Within ML-r2SCAN+SOC, Ca3GeS4 (Pmmm) is found to have a valence spin splitting of 0.00 meV.
Within ML-r2SCAN meta-GGA, Hf2Pb2B (#166) is found to have an interband ε2 (0.5 eV) of 40.4.
Within ML-r2SCAN meta-GGA, MgZnS2 (#160) (calculated at 300 K) is found to have a median free path (heat carriers) of 108 nm.
Within ML-r2SCAN meta-GGA, ScMg3Pt12 (#1) is found to have an absorption of a small sphere in water (700 to 1350 nm) of 4.31 μm²/μm³.
K2SrO2 (#47) was studied in ML-r2SCAN shifted to the HSE06 gap, where its onset of direct absorption at 1 per μm equals 3.54 eV.
Within ML-r2SCAN meta-GGA, ScCoGa3 (#11) is found to have a reflectance (450 nm) of 51.4 %.
Mg14VZn10Si15Rh24 (#8) was studied in ML-r2SCAN meta-GGA, where its elastic constant (C66) equals 70.3 GPa.
Within ML-r2SCAN and r2SCAN+rVV10, Rb2SI6 (#147) is found to have a highest polar longitudinal frequency of 278 cm-1.